According to ML-r2SCAN meta-GGA, InIr2Y2 in R-3m has a characteristic Debye temperature Θ of 231 K.
According to ML-r2SCAN shifted to the HSE06 gap, CsLiMnSe2 in I-4m2 has an index of refraction for c-polarized light (589 nm) of 2.19.